Estimated by a model fitted to DFT

{"formula": "NdS₂(100)/BaCu₂O₂(001) interface", "xc": "surrogate r2SCAN+rVV10", "W_sep [J/m²]": 1.31}
{"formula": "Hf₃Te₂(001)/Lu(0001) interface", "xc": "surrogate r2SCAN+rVV10", "W_sep [J/m²]": 1.63}